Within ML-r2SCAN+rVV10 with HSE06 band edges, a C substitutional on As in BaAs2 (No. 7) (in the growth that favours it most) (remark: further charges may be stable) is found to have a ΔE_f(q = -1) with the Fermi energy at the VBM of 3.54 eV. Within ML-r2SCAN, Cu7La8O19 (No. 15) is found to have a calculated density of 6.92 g/cm3. Within ML-r2SCAN, AuCa8Si2 (No. 12) is found to have a ρλ along the worst axis of 82 ×10⁻¹⁶ Ω m². Within ML-r2SCAN+rVV10, Sr2SbAs2 (No. 127) is found to have a density of states at the Fermi level of 0.479 per eV per atom. Within ML-r2SCAN + SOC, LuK3Si3O9 (No. 31) is found to have a hole-band spin splitting of 0.17 meV. ThRu (Cmcm) was studied in ML-r2SCAN, where its Fermi-level density of states g(E_F) in the presence of SOC equals 0.593 per eV per atom. CeZnZr (Pnma) was studied in ML-r2SCAN, where its volume dependence of the magnetic moment, ∂ln m/∂ln V equals 1.87. Within ML-r2SCAN + SOC, H3PO2 (No. 5) is found to have a VB spin-splitting coefficient α of 0.0628 eV Å. Within ML-r2SCAN+rVV10, P-3m1 BaMg2Sb2(0001) on P21/m V2O5(001) is found to have an interface dipole of -3.29 eV. Within ML-r2SCAN, RuCoW6 (No. 139) is found to have a magnetic ordering temperature in the mean-field approximation of 166 K. OsMo2Ti6Ta2 (No. 12) was studied in ML-r2SCAN, where its lowest free-carrier plasma energy equals 2.95 eV. Within ML-r2SCAN + SOC, C22H20F12CaN4P2 (No. 2) is found to have a VB spin-splitting coefficient α of 0.0000 eV Å. MgCO3·5H2O (P-1) was studied in ML-r2SCAN+rVV10 shifted to the HSE06 gap, where its RI (long-wavelength limit) equals 1.498. NiMo12Ge3 (No. 47) was studied in ML-r2SCAN, where its reflectance at a wavelength of 550 nm equals 61.2 %. Within ML-r2SCAN+rVV10, TeP4SeS12 (Pca21) is found to have a shear wave velocity of 1.74 km/s. LaBa2Ge6 (No. 162) was studied in ML-r2SCAN, where its bulk resistivity × electron mean free path equals 28.0 ×10⁻¹⁶ Ω m².